Surrogate-model predictions for known or invented materials (not first-principles results):

| Formula | Symmetry | Theory | Shear modulus [GPa] |
|---|---|---|---|
| Pd2OS | P-4m2, tetragonal | ML-r2SCAN meta-GGA | 21.8 |
| YCuZn4 | P-6m2, hexagonal | ML-r2SCAN meta-GGA | 56 |
| Ra2ReTcF12 | P4mm, tetragonal | ML-DFT (PBEsol) | 15.1 |
| Ca3Ir7Au2 | R-3m, rhombohedral | ML-r2SCAN meta-GGA | 64 |
| HfMnN2 | I-42d | ML-r2SCAN meta-GGA | 47.6 |
| BiSbOsRh | Pmma, orthorhombic | ML-DFT (PBEsol) | 60 |
| AgCo5O8 | I-4m2, tetragonal | ML-r2SCAN+U | 63 |
| PdPtSn2 | P21/m, monoclinic | ML-r2SCAN meta-GGA | 42.6 |